Learned estimates of DFT results (not calculations).

Formula  Symmetry  Functional  Interband ε2 (0.5 eV)
cubic Sr3CBi  No. 221  ML-r2SCAN+rVV10  15.1
Mg5Au10Ge16  F-43m  ML-r2SCAN meta-GGA  42.3
tetragonal Hf2CoAu  No. 99  ML-r2SCAN meta-GGA  44.1
monoclinic Pd4CuRu  No. 12  ML-r2SCAN meta-GGA  148
rhombohedral LaZnFePdAu  No. 160  ML-r2SCAN meta-GGA  77
tetragonal Zn2CuRh4Sn3  No. 115  ML-r2SCAN meta-GGA  53
cubic Ag2NbGa  No. 225  ML-r2SCAN meta-GGA  33.5
rhombohedral RhTe  No. 166  ML-r2SCAN meta-GGA  30.5
orthorhombic Ca3La2Sc4Sb3  No. 63  ML-r2SCAN meta-GGA  37.2
monoclinic ZnIn6Sn2  No. 12  ML-r2SCAN meta-GGA  218
BaTi2Zn7Pt4  R3m  ML-r2SCAN meta-GGA  57
Y10PtIn3  P63/mmc  ML-r2SCAN meta-GGA  54
monoclinic Ca2Ni2Ge2C  No. 12  ML-r2SCAN meta-GGA  45.1
Cr5Fe6Ni5  P63mc  ML-r2SCAN meta-GGA  90
Pd7GeP2S2  Pmc21  ML-r2SCAN meta-GGA  50
tetragonal CeHfNb3SbSe8  No. 123  ML-r2SCAN+rVV10  11.8
monoclinic CrCu3Pd  No. 15  ML-r2SCAN meta-GGA  72
monoclinic V14GaFe5Cu2  No. 12  ML-r2SCAN meta-GGA  102
SnRuPt5Rh6  P4/mmm  ML-r2SCAN meta-GGA  204
tetragonal SrCo6P2  No. 123  ML-r2SCAN meta-GGA  51
CaZn11Cu2Pt3  C2/m  ML-r2SCAN meta-GGA  127
monoclinic SrAgAl5  No. 15  ML-r2SCAN meta-GGA  79
SrZnIrB2  I-4m2  ML-r2SCAN meta-GGA  17.3
Mg3Zr3VPd5Pt6  P3m1  ML-r2SCAN meta-GGA  67
orthorhombic ScGa3Ge  No. 72  ML-r2SCAN meta-GGA  111
orthorhombic YRu2Cu  No. 59  ML-r2SCAN meta-GGA  56
InPt3  C2/m  ML-r2SCAN meta-GGA  75
TiIrZn2  Pmmn  ML-r2SCAN meta-GGA  21.3
monoclinic Sr2Ag3Au  No. 8  ML-r2SCAN meta-GGA  44.4
orthorhombic Ca4P3Zn  No. 25  ML-r2SCAN meta-GGA  1.71
tetragonal Au2ZrTe4  No. 121  ML-r2SCAN+rVV10  24.5
tetragonal SNi6La  No. 123  ML-r2SCAN meta-GGA  56